At the ML-r2SCAN+U level, RbBa2Mn2F11 (space group I4/mmm) shows a hole density of states mass of 8.9 m_e. At the ML-r2SCAN level, AgCoSiO6 (space group C2) shows a hole density of states mass of 4.6 m_e. According to ML-r2SCAN, Pb3Mg3(TeO6)(PO4)2 (space group P321) has a hole density of states mass of 6.0 m_e. At the ML-r2SCAN+rVV10 level, RbNaCdSe2 (space group P3m1) shows a hole density of states mass of 2.49 m_e. According to ML-r2SCAN, ZnHg(SeO4)2 (space group C2/m) has a hole density of states mass of 3.36 m_e. According to ML-r2SCAN+rVV10, BaY2Se4 (space group I-42d) has a hole density of states mass of 1.73 m_e. At the ML-r2SCAN level, Sr2SnO(AsO4)2 (space group C2/c) shows a hole density of states mass of 7.6 m_e. At the ML-r2SCAN+U level, Sr2ZnMoO6 (space group P2_1/c) shows a hole density of states mass of 4.8 m_e. According to ML-r2SCAN+rVV10, Mg2BeH18C27N10 (space group I-4) has a hole density of states mass of 12.4 m_e. According to ML-r2SCAN, Ac3La2H15 (space group Fm-3m) has a hole density of states mass of 1.06 m_e. At the ML-r2SCAN+rVV10 level, MgSiO2(TeO3) (space group Pbcn) shows a hole density of states mass of 4.5 m_e. At the ML-r2SCAN level, CaS4O13 (space group C2/c) shows a hole density of states mass of 15.4 m_e.